At the ML-r2SCAN+rVV10 level, cubic LaAlO3(110) on BaMg2Bi2(10-11) (remark: this method failed a lab check) shows a separation work of 0.8 J m⁻². At the ML-r2SCAN+rVV10 level, Na(110) on CdZnTe2(001) [zincblende (100)] (remark: this method failed a lab check) shows a separation work of 0.9 J m⁻². According to ML-r2SCAN+rVV10, Ag(100) on Rb2S5(001) (remark: this method failed a lab check) has a separation work of 0.7 J m⁻². At the ML-r2SCAN+rVV10 level, P-4m2 InGaP2(100) [zincblende (110)] on P4/mbm RbAlF4(001) (remark: this method failed a lab check) shows a separation work of 0.1 J m⁻².